Machine-learning estimates, not calculations

Within ML-estimated HSE, the Al-C pair (Al_In–C_P) in zinc-blende indium monophosphide (#216) is found to have a binding energy (positive if they attract) (Al_In(0) + C_P(-1) → Al_In–C_P(-1)) of -0.08 eV.